Estimates, from a fitted model

# ML-estimated fundamental gap [eV]; ML-estimated Debye temperature [kelvins]; ML-estimated formation energy [eV/atom]; ML-estimated isotropic shear modulus [GPa]
ZnAl1.92Fe0.08Si2O8: 5.75, 581, -3.07, 47.4
In0.3Al0.7N: 3.69, 661, -1.14, 101
AlFO: 9.91, 828, -3.73, 108
erbium trihydride (ErH3): 2.55, 424, -0.62, 56
orthorhombic CdSi2SnO6 (Cmcm): 3.96, 397, -2.42, 42.1
Ni0.8Fe0.2I2: 2.16, 135, -0.34, 10.2
FeSr4N3O: 0.76, 318, -1.32, 33.9
Ba0.85Sr0.15SiO3: 6.45, 395, -3.37, 38.5
NaAs15: 1.10, 221, -0.04, 17.0
TlKO2: 2.48, 290, -1.21, 36.1
RbIn0.4Sc0.6Te3O8: 3.74, 254, -1.67, 20.9
AsAuO4: 2.69, 201, -0.82, 15.1
Ag2ZnGeS4: 2.54, 254, -0.49, 20.4
TlLa2NaSe4: 2.08, 185, -1.74, 20.1
Si3Ag0.2Os1.8: 0.77, 409, -0.36, 98
Al2SrAs2: 1.01, 340, -0.83, 40.6